Co (0001)/antifluorite-type Na$_{2}$O (110)
functional: ML-r2SCAN+rVV10 with HSE06 band edges
n-SBH: 0.6 eV

Ga (010)/B-type pentoxide-type Nb$_{2}$O$_{5}$ (110)
functional: ML-r2SCAN+rVV10 with HSE06 band edges
n-SBH: 0.7 eV

Y (0001)/orthorhombic perovskite-type LaScO$_{3}$ (010)
functional: ML-r2SCAN+rVV10 with HSE06 band edges
n-SBH: 1.6 eV

Cu$_{3}$Au (111)/ZrO$_{2}$ (101) (tetragonal zirconia type)
functional: ML-r2SCAN+rVV10 with HSE06 band edges
n-SBH: 1.7 eV